Read every value below as a machine-learned estimate of what the stated method would give, not as a calculation or measurement. Some random noise has been added.

ML-predicted r2SCAN+rVV10 | the Y(0001)-on-rock salt-type MgO(001) interface carrying 11.4 O atoms per square nanometre (remark: this method failed a lab check: a work of adhesion's change between two substrates) | work of separation | 0.9 J/m^2
Property: impurity-modified work of separation; system: the interface between Cu(111) and shcherbinaite-type V2O5(001) containing a sheet density of 2.4e14 P atoms per cm² (remark: not checked against measurements); ML-predicted r2SCAN value: 0.42 J/m^2.
For Au(001) on In2O3(110) (bixbyite type) with C at 13.8 atoms per nm² where the two meet (remark: not checked against measurements), ML-predicted r2SCAN gives the work of separation as 0.3 J/m^2.
If you need the relaxed separation energy per unit area for the Ir(111)-on-Fe2P-type Pd2Si(0001) interface carrying 5.5e14 atoms/cm² of O (remark: not checked against measurements), ML-predicted r2SCAN gives 1.6 J/m^2.
Modelling the Rh(111)-on-monazite-type LaPO4(010) interface carrying 1.2e15 atoms/cm² of B (remark: this method failed a lab check: a work of adhesion's change between two substrates) with ML-predicted r2SCAN+rVV10, one finds that the work of adhesion (energy per area to part the interface into relaxed surfaces, leaving the impurity where the energy is lower) is about 0.9 J/m^2.
We report the ML-predicted r2SCAN relaxed work of separation for a film of In(101) on MnP-type NiSi(011) with 12.1 atoms/nm² of N at the interface (remark: not checked against measurements) as about 0.73 J/m^2.
For an interface holding Mn at 13.0 atoms per nm² between In(101) and B-type pentoxide-type Ta2O5(111) (remark: not checked against measurements), the work of adhesion (energy per area to part the interface into relaxed surfaces, leaving the impurity where the energy is lower) expected from ML-predicted r2SCAN is 0.8 J/m^2.
What does ML-predicted r2SCAN give for the interfacial work of separation (both surfaces relaxed, impurity retained by the one that binds it more strongly) of the TiAl(101)-on-ZrO2-terminated cubic perovskite-type BaZrO3(001) interface carrying 4.0e14 P atoms per square centimetre (remark: not checked against measurements)? 0.9 J/m^2.
The short answer is that the ML-predicted r2SCAN+rVV10 separation energy per unit area (after relaxation, impurity kept on the side that minimizes the energy) for Ga(010) on FeSi-type CoSi(001) with F impurities at 6.3e14 cm⁻² between them (remark: this method has passed no lab check, and failed one on pairs that react) is about 1.9 J/m^2.
The predicted interfacial work of separation (both surfaces relaxed, impurity retained by the one that binds it more strongly) for an overlayer of Sb(0001) on MnP-type NiSi(011) with 13.1 B atoms per square nanometre at the buried interface (remark: this method has passed no lab check, and failed one on pairs that react), using ML-predicted r2SCAN+rVV10, is 0.90 J/m^2.
We report the ML-predicted r2SCAN impurity-modified work of separation for aluminium diboride-type ScB2(10-11) coated with In(101), with a sheet density of 3.6e14 Cl atoms per cm² at the boundary (remark: not checked against measurements) as about 0.5 J/m^2.
The ML-predicted r2SCAN prediction for the relaxed separation work (lower of the values for leaving the impurity on the film or on the substrate) of the interface between Ru(0001) and Zr-terminated aluminium diboride-type ZrB2(0001) containing a sheet density of 1.0e15 Cl atoms per cm² (remark: not checked against measurements) is about 0.0 J/m^2.
Within the ML-predicted r2SCAN+rVV10 approximation, the relaxed adhesion energy (work per area to split the interface, minimized over which surface keeps the impurity) for an interface holding N at a dose of 7.5e14 cm^-2 between Au(001) and Fe2P-type Pd2Si(11-21) (remark: this method has passed no lab check, and failed one on pairs that react) takes the value 1.23 J/m^2.
The value we adopt for the ML-predicted r2SCAN+rVV10 work of separation after relaxation of the Re(0001)/wolframite-type MgWO4(-111) junction incorporating B at a coverage of 0.79 ML (remark: this method failed a lab check: a work of adhesion's change between two substrates) is about 1.2 J/m^2.
For Au(001) on CuAl2-type Ni2B(112) with O at a dose of 1.3e15 cm^-2 where the two meet (remark: this method has passed no lab check, and failed one on pairs that react), we find the ML-predicted r2SCAN+rVV10 relaxed separation work (lower of the values for leaving the impurity on the film or on the substrate) to be 0.69 J/m^2.
Our ML-predicted r2SCAN+rVV10 estimate of the relaxed film-substrate work of separation for the interface between Sb(0001) and K2NiF4-type Sr2TiO4(001) containing 4.2e14 atoms/cm² of C (remark: this method failed a lab check: a work of adhesion's change between two substrates) is about 0.54 J/m^2.
